Learned estimates of DFT results for real and hypothetical materials (not calculations)

Calculations on the Ga–Sb exchange defect in GaVMg<sub>2</sub>Ra<sub>4</sub>SbO<sub>11</sub> [C2/c, no. 15] (charge: 0) with ML-r2SCAN yield a site-exchange energy for two neighboring atoms of 0.72 eV. With ML-r2SCAN+rVV10, we obtain for the Hg–O exchange defect in IrHgBa<sub>2</sub>O<sub>6</sub> [Fm-3m, no. 225] (charge: 0) a site-exchange energy for two neighboring atoms of 4.59 eV. Calculations on the Ag–Cd exchange defect in AlCd<sub>2</sub>AgTe<sub>4</sub> [P2<sub>1</sub>, no. 4] (charge: 0) with ML-r2SCAN+rVV10 yield a site-exchange energy for two neighboring atoms of 0.20 eV. With ML-r2SCAN+U, we obtain for Cr and Sb on each other's sites in Sr2CrSbO6 [C2/m] (charge: 0) a site-exchange energy for two neighboring atoms of 1.08 eV. Calculations on the Ge–Sn exchange defect in Sn<sub>7</sub>GeO<sub>16</sub> [Immm, no. 71] (charge: 0) with ML-r2SCAN yield a site-exchange energy for two neighboring atoms of -0.14 eV. With ML-r2SCAN, we obtain for the Al–Ta exchange defect in Ni<sub>2</sub>Al<sub>2</sub>NbTaO<sub>10</sub> [C2/c, no. 15] (charge: 0) a site-exchange energy for two neighboring atoms of 0.82 eV. With ML-r2SCAN, we obtain for the Co–Zn exchange defect in AlZnCo<sub>2</sub> [Fm-3m, no. 225] (charge: 0) a site-exchange energy for two neighboring atoms of 0.14 eV. Calculations on the Ge–Sb exchange defect in GeSb<sub>2</sub>S<sub>4</sub> [R-3m, no. 166] (charge: 0) with ML-r2SCAN+rVV10 yield a site-exchange energy for two neighboring atoms of 0.07 eV. Calculations on Ni and O on each other's sites in Ni5OF8 [C2/m] (charge: 0) with ML-r2SCAN+U yield a site-exchange energy for two neighboring atoms of 7.57 eV. Calculations on the Mg–Sc exchange defect in Mg<sub>4</sub>Sc<sub>5</sub> [I4/mmm, no. 139] (charge: 0) with ML-r2SCAN yield a site-exchange energy for two neighboring atoms of 0.27 eV. With ML-r2SCAN, we obtain for the Zn–Pt exchange defect in ZnPt [P-3m1, no. 164] (charge: 0) a site-exchange energy for two neighboring atoms of 1.48 eV. With ML-r2SCAN, we obtain for the Ca–Cs exchange defect in InCaCsO<sub>3</sub> [P2<sub>1</sub>/c, no. 14] (charge: 0) a site-exchange energy for two neighboring atoms of 1.90 eV. With ML-r2SCAN, we obtain for Ga and Ba on each other's sites in BaAu3Ga [P4/nmm] (charge: 0) a site-exchange energy for two neighboring atoms of 2.66 eV. With ML-r2SCAN, we obtain for the Cs–Bi exchange defect in Au<sub>5</sub>Bi<sub>5</sub>Y<sub>4</sub>Cs<sub>6</sub> [P4<sub>2</sub>/m, no. 84] (charge: 0) a site-exchange energy for two neighboring atoms of 1.96 eV. Calculations on Ge and Ni on each other's sites in NdNiGe2 [Cmm2] (charge: 0) with ML-r2SCAN yield a site-exchange energy for two neighboring atoms of 1.32 eV. With ML-r2SCAN+U, we obtain for the P–Co exchange defect in BaCo<sub>2</sub>P<sub>2</sub>O<sub>8</sub> [R-3, no. 148] (charge: 0) a site-exchange energy for two neighboring atoms of 5.30 eV. With ML-r2SCAN, we obtain for the Ga–P exchange defect in GaP<sub>4</sub> [Cc, no. 9] (charge: 0) a site-exchange energy for two neighboring atoms of 1.35 eV. With ML-r2SCAN, we obtain for the Th–Li exchange defect in ThLi<sub>2</sub>Rb<sub>2</sub>O<sub>4</sub> [C2/m, no. 12] (charge: 0) a site-exchange energy for two neighboring atoms of 2.82 eV. Calculations on the Y–Ba exchange defect in Ta<sub>3</sub>YBa<sub>2</sub>O<sub>11</sub> [Immm, no. 71] (charge: 0) with ML-r2SCAN yield a site-exchange energy for two neighboring atoms of 1.42 eV. With ML-r2SCAN+rVV10, we obtain for the Fe–Mo exchange defect in MoFeS<sub>3</sub> [P2<sub>1</sub>/m, no. 11] (charge: 0) a site-exchange energy for two neighboring atoms of 1.55 eV. With ML-r2SCAN, we obtain for Pd and Ba on each other's sites in Ba5Pd2In [I4/mcm] (charge: 0) a site-exchange energy for two neighboring atoms of 2.16 eV. Calculations on the Y–Fe exchange defect in YFe<sub>2</sub>Se [Cmc2<sub>1</sub>, no. 36] (charge: 0) with ML-r2SCAN yield a site-exchange energy for two neighboring atoms of 2.80 eV. Calculations on the Sc–Ti exchange defect in Ga<sub>2</sub>Rh<sub>5</sub>TiSc<sub>2</sub> [P4/mbm, no. 127] (charge: 0) with ML-r2SCAN yield a site-exchange energy for two neighboring atoms of 0.25 eV. Calculations on the Se–Ca exchange defect in Ca<sub>5</sub>Se<sub>7</sub> [C2/m, no. 12] (charge: 0) with ML-r2SCAN+rVV10 yield a site-exchange energy for two neighboring atoms of 3.52 eV. With ML-r2SCAN, we obtain for Ga and Na on each other's sites in Na2GaAlO4 [P2/m] (charge: 0) a site-exchange energy for two neighboring atoms of 2.75 eV. Calculations on the La–Y exchange defect in Au<sub>2</sub>Y<sub>2</sub>La<sub>16</sub>N<sub>11</sub> [Im-3, no. 204] (charge: 0) with ML-r2SCAN yield a site-exchange energy for two neighboring atoms of -0.17 eV. Calculations on the As–Ge exchange defect in GeAs<sub>2</sub>Se<sub>4</sub> [R-3m, no. 166] (charge: 0) with ML-r2SCAN+rVV10 yield a site-exchange energy for two neighboring atoms of 0.07 eV. With ML-r2SCAN+rVV10, we obtain for Cs and Te on each other's sites in Cs2Te [Cmcm] (charge: 0) a site-exchange energy for two neighboring atoms of 3.31 eV. With ML-r2SCAN, we obtain for the niobium–vanadium anti-site defect pair in NbV [Pm-3m, no. 221] (charge: 0) a site-exchange energy for two neighboring atoms of 0.34 eV. Calculations on the Ag–Al exchange defect in AlAg<sub>3</sub>Ba<sub>6</sub> [P2<sub>1</sub>/m, no. 11] (charge: 0) with ML-r2SCAN yield a site-exchange energy for two neighboring atoms of -0.02 eV. Calculations on the Rh–Re exchange defect in Au<sub>4</sub>ReRh<sub>3</sub>Pm<sub>2</sub> [P-4m2, no. 115] (charge: 0) with ML-r2SCAN yield a site-exchange energy for two neighboring atoms of -0.20 eV. Calculations on the Ni–Si exchange defect in Ni<sub>8</sub>Ge<sub>7</sub>Si [Pm, no. 6] (charge: 0) with ML-r2SCAN yield a site-exchange energy for two neighboring atoms of 1.59 eV.